Formula, Symmetry, System, Method, Remark, Transition level above valence band (+1/0) [eV]
Cu2ZnSnSe4, I-4, substitutional Li impurity at the Zn site (Li_Zn), ML-DFT-HSE06, further charges may be stable, 0.0
AgSnO(AsO4), C2/c, substitutional Sr impurity at the Ag site (Sr_Ag), ML-DFT-HSE06, further charges may be stable, 2.3
CoAs2, P21/c, C on As's site, ML-DFT-HSE06, further charges may be stable, 0.2
BaSr3Ca2S3F6, P21/c, Cl on Ba's site, ML-r2SCAN with HSE06 band edges, further charges may be stable, 1.0
γ-Sr2GeSe4, -, substitutional Sc impurity at the Ge site (Sc_Ge), ML-r2SCAN+rVV10 with HSE06 band edges, further charges may be stable, 0.5
BaPd2S4, P21/m, Cl on S's site, ML-r2SCAN with HSE06 band edges, further charges may be stable, 0.7
Ag6NbVSe8, P-42m, Nb-site vacancy (v_Nb), ML-r2SCAN+rVV10 with HSE06 band edges, further charges may be stable, 0.2
YAsO4, I41/amd, substitutional N impurity at the O site (N_O), ML-DFT-HSE06, further charges may be stable, 1.5